Estimates for ideal, clean interfaces

## Fe(110)/Ta2Se(001) interface
estimated r2SCAN+rVV10 results
interfacial work of separation: 1.31 J/m2

## Ni(001) on Li2O(110) (antifluorite structure)
estimated r2SCAN+rVV10 results
remark: this method failed a lab check: a work of adhesion's change between two substrates
interfacial work of separation: 1.42 J/m2

## Y3Ge5(010)/LiI(100) interface
estimated r2SCAN+rVV10 results
remark: this method failed a lab check: work of separation
interfacial work of separation: 0.46 J/m2

## Ti2N(110)/SnSe2(0001) interface
estimated r2SCAN+rVV10 results
remark: this method failed a lab check: work of separation
interfacial work of separation: 4.1 J/m2